Values estimated by a neural network for known or invented materials:

## monolayer h-BN on Ti3C2Cl2
ML-r2SCAN+rVV10 results
unrelaxed work of separation W_sep: 0.26 J m⁻²